Surrogate-model predictions

In4Sn3O12(001) covered by NaRhO2(10-14) was studied in ML-predicted r2SCAN+rVV10, where its work of interfacial separation equals 1.73 J m-2.
Within ML-predicted r2SCAN+rVV10, Ga(100) covered by Mo2N(100) is found to have a work of interfacial separation of 2.5 J m-2.
Within ML-predicted r2SCAN+rVV10, MoB(001) covered by Sc3InN(110) is found to have a work of interfacial separation of 2.67 J m-2.
AgAlSe2(103) covered by Pt(100) was studied in ML-predicted r2SCAN+rVV10 (remark: this method failed a lab check: work of separation), where its work of interfacial separation equals 2.34 J m-2.
V3B2(100) covered by Ag2F(10-10) was studied in ML-predicted r2SCAN+rVV10, where its work of interfacial separation equals 3.93 J m-2.
CaGe2O5(010) covered by TbHg(111) was studied in ML-predicted r2SCAN+rVV10 (remark: this method failed a lab check: work of separation), where its work of interfacial separation equals 2.45 J m-2.
MgAl2O4(111) covered by Hf(10-11) was studied in ML-predicted r2SCAN+rVV10 (remark: this method failed a lab check: work of separation), where its work of interfacial separation equals 2.9 J m-2.
Within ML-predicted r2SCAN+rVV10, GaAs(100) covered by Ti2N(111) (remark: this method failed a lab check: work of separation) is found to have a work of interfacial separation of 2.91 J m-2.
Within ML-predicted r2SCAN+rVV10, P21212 Pd7Se4(100) on I4/mmm Bi2O2Se(112) (remark: this method failed a lab check: work of separation) is found to have a work of interfacial separation of 1.21 J m-2.
P4/nmm TaMoN(001) on Fm-3m TaC(100) was studied in ML-predicted r2SCAN+rVV10, where its work of interfacial separation equals 3.91 J m-2.
Within ML-predicted r2SCAN+rVV10, LiCl(100) covered by MnIr(112) (remark: this method failed a lab check: work of separation) is found to have a work of interfacial separation of 0.59 J m-2.
Na2O(111) (antifluorite type) with a Cd(0001) overlayer was studied in ML-predicted r2SCAN+rVV10 (remark: this method failed a lab check: a work of adhesion's change between two substrates), where its work of separation (WoS) equals 0.49 J m-2.